Learned estimates of DFT results for real and hypothetical materials (not first-principles results)

LaAl$_x$Lu$_{1-x}$O$_3$ (x = 0.75)/NaSbO$_3$ heterojunction, coherently strained to (001)-oriented KTa$_{0.5}$Nb$_{0.5}$O$_3$; an ML model of a dielectric-dependent hybrid + SOC (remark: this method failed a lab check); electron barrier from the first layer into the second -3.81 eV
B$_3$La$_2$O$_9$Y [C2/c, no. 15]; ML-DFT-r2SCAN; electronic permittivity by r2SCAN 3.47